Estimated by a model fitted to DFT

crystal; theory; remark; interfacial work of separation [J/m²]
NiSi2 (110) on a SrMg2As2 (0001) substrate; surrogate r²SCAN+rVV10; this method failed a lab check: work of separation; 0.9
Zr2Si (001) on a Bi (01-12) substrate; surrogate r²SCAN+rVV10; -; 2.47
Pm-3m LuMg(100) on P63/mmc Pt2B(0001); surrogate r²SCAN+rVV10; -; 4.37
AlSb (110) on a CsAu (110) substrate; surrogate r²SCAN+rVV10; -; 0.65
Pmn21 Ag3AsS4(010) on Pc Ag2ZnSiS4(010); surrogate r²SCAN+rVV10; -; 0.67
Fm-3m LiI(110) on Cmcm CsCuO(100); surrogate r²SCAN+rVV10; -; 0.51
ZrMo2 (110) on a TiAl (001) substrate; surrogate r²SCAN+rVV10; -; 4.44
BaCl2 (100) on a PbTe (100) substrate; surrogate r²SCAN+rVV10; -; 0.46
NbSi2 (0001) on a hexagonal CdS (0001)A substrate; surrogate r²SCAN+rVV10; this method failed a lab check: work of separation; 1.39
NdHg (111) on a Hf2Si (001) substrate; surrogate r²SCAN+rVV10; -; 2.69
Pa-3 RuTe2(100) on F-43m YPtSb(100); surrogate r²SCAN+rVV10; -; 1.43
CaF2 (111) on a Bi2O2Te (101) substrate; surrogate r²SCAN+rVV10; -; 0.31
Cs2O (0001) on a RbN3 (112) substrate; surrogate r²SCAN+rVV10; -; 0.24
PtSi (101) on a Ca3VN3 (001) substrate; surrogate r²SCAN+rVV10; this method failed a lab check: work of separation; 2.22
Er (0001) on a K2O (110) substrate; surrogate r²SCAN+rVV10; this method failed a lab check: work of separation; 1.35
FePd (101) on a Ba2PCl (10-14) substrate; surrogate r²SCAN+rVV10; this method failed a lab check: work of separation; 1.41